Within ML-r2SCAN, Sc3Ni2O7 (Cmcm) is found to have an estimated band-gap energy (incl. SOC) of 0.02 eV.